# ML estimates (not first-principles results)

We ran ML-r2SCAN+rVV10 on Ag2In2TeS3 (C2) and found that its vibrational free energy at 200 K is -6.7 meV/atom. We ran ML-r2SCAN+rVV10 and r2SCAN on ZnGaAlTe2Se2 (Pm) and found that its strongest IR peak position is 314 cm⁻¹.